Machine-learning estimates, not calculations

When α-Ti3AlC2(0001) on zircon-type NbBO4(110) is calculated with ML-estimated r2SCAN+rVV10 (remark: this method failed a lab check: work of separation), the interface separation energy is 3.8 J m-2.

We ran ML-estimated r2SCAN+rVV10 on tetragonal Ti5Si4(001) on L12 ScRh3(110) and found that its interface separation energy is 5.1 J m-2.

We ran ML-estimated r2SCAN+rVV10 on monoclinic HfTe3(001) on cubic perovskite KMgH3(110) (remark: this method failed a lab check: work of separation) and found that its interface separation energy is 0.3 J m-2.

When tetragonal CoPt(101) on monoclinic Pt5Se4(001) is calculated with ML-estimated r2SCAN+rVV10, the interface separation energy is 2 J m-2.

We ran ML-estimated r2SCAN+rVV10 on B32 LiGa(110) on L12 TmIn3(110) and found that its interface separation energy is 1.7 J m-2.

We ran ML-estimated r2SCAN+rVV10 on tetragonal Ti5Se4(100) on cubic SrTiO3(110) (remark: this method failed a lab check: work of separation) and found that its interface separation energy is 0.7 J m-2.

When hexagonal SrPd5(10-10) on cubic CaSe(100) is calculated with ML-estimated r2SCAN+rVV10 (remark: this method failed a lab check: work of separation), the interface separation energy is 1.3 J m-2.

We ran ML-estimated r2SCAN+rVV10 on Fd-3m Ca2Ta2O7(110) on P-31m SrSb2O6(10-11) and found that its interface separation energy is 0.9 J m-2.

When hexagonal LaCu2(10-11) on t-ZrO2(100) is calculated with ML-estimated r2SCAN+rVV10 (remark: this method failed a lab check: work of separation), the interface separation energy is 1.9 J m-2.

When cubic Sc3InN(100) on orthorhombic TiSi(001) is calculated with ML-estimated r2SCAN+rVV10, the interface separation energy is 2.7 J m-2.

When C-ended Ti3AlC(001) covered by Sr(111) is calculated with ML-estimated r2SCAN+rVV10 (remark: this method has passed no lab check, and failed one on pairs that react), the work of interfacial separation per unit area is 1.4 J m-2.

When hexagonal ScB2(11-20) on trigonal CaI2(0001) is calculated with ML-estimated r2SCAN+rVV10 (remark: this method failed a lab check: work of separation), the interface separation energy is 0.3 J m-2.

We ran ML-estimated r2SCAN+rVV10 on cubic CoSi2(111) on tetragonal CuAlSe2(101) (remark: this method failed a lab check: work of separation) and found that its interface separation energy is 1.3 J m-2.

We ran ML-estimated r2SCAN+rVV10 on orthorhombic Cu2SnTe3(010) on tetragonal BaTiO3(210) (remark: this method failed a lab check: work of separation) and found that its interface separation energy is 0.6 J m-2.

When cubic MgAu(110) on cubic CoSi2(111) is calculated with ML-estimated r2SCAN+rVV10, the interface separation energy is 2.2 J m-2.

We ran ML-estimated r2SCAN+rVV10 on Fddd TiSi2(001) on P6/mmm SrPd5(0001) and found that its interface separation energy is 4.2 J m-2.

We ran ML-estimated r2SCAN+rVV10 on P63/mmc Tb(0001) on Fm-3m TbTe(100) and found that its interface separation energy is 1.3 J m-2.

When cubic PrB6(111) on rhombohedral IrF3(0001) is calculated with ML-estimated r2SCAN+rVV10 (remark: this method failed a lab check: work of separation), the interface separation energy is 2.9 J m-2.

When Cd(0001) on Sr2TiO4(001) (K2NiF4 structure) is calculated with ML-estimated r2SCAN+rVV10 (remark: this method failed a lab check: a work of adhesion's change between two substrates), the work of interfacial separation per unit area is 0.6 J m-2.

We ran ML-estimated r2SCAN+rVV10 on Ti-ended CaTiO3(010) covered by Mo(110) (remark: this method failed a lab check: a work of adhesion's change between two substrates) and found that its work of interfacial separation per unit area is 2 J m-2.

When rhombohedral RbSmO2(0001) on zinc-blende BN(110) is calculated with ML-estimated r2SCAN+rVV10, the interface separation energy is 0.4 J m-2.

When orthorhombic Cu2GeTe3(010) on orthorhombic Ag2O3(010) is calculated with ML-estimated r2SCAN+rVV10 (remark: this method failed a lab check: work of separation), the interface separation energy is 3.1 J m-2.

When body-centered tetragonal Pa(110) on cubic TiIr3(100) is calculated with ML-estimated r2SCAN+rVV10, the interface separation energy is 6.3 J m-2.

We ran ML-estimated r2SCAN+rVV10 on orthorhombic CuSe2(010) on trigonal Tm2O2S(01-11) (remark: this method failed a lab check: work of separation) and found that its interface separation energy is 0.5 J m-2.

When Pm-3m NdHg(110) on P4/mmm CoPt(001) is calculated with ML-estimated r2SCAN+rVV10, the interface separation energy is 3.5 J m-2.

We ran ML-estimated r2SCAN+rVV10 on orthorhombic InSbS3(001) on ε-GaSe(0001) and found that its interface separation energy is 0.2 J m-2.

We ran ML-estimated r2SCAN+rVV10 on B1 LiF(100) on stannite-type Ag2ZnSnS4(001) and found that its interface separation energy is 0.3 J m-2.

When hexagonal CrSb(10-10) on orthorhombic perovskite NdScO3(100) is calculated with ML-estimated r2SCAN+rVV10 (remark: this method failed a lab check: work of separation), the interface separation energy is 1.4 J m-2.

We ran ML-estimated r2SCAN+rVV10 on tetragonal SrMoO4(112) on orthorhombic SrH2(100) and found that its interface separation energy is 1 J m-2.

We ran ML-estimated r2SCAN+rVV10 on Pnma MoGe2(001) on P63/mmc K3Bi(0001) (remark: this method failed a lab check: work of separation) and found that its interface separation energy is 1 J m-2.

We ran ML-estimated r2SCAN+rVV10 on cubic Li2Te(111) on cubic ZnSe(100) and found that its interface separation energy is 0.6 J m-2.

We ran ML-estimated r2SCAN+rVV10 on P6422 TaSi2(0001) on Fd-3m MgCu2(111) and found that its interface separation energy is 4.2 J m-2.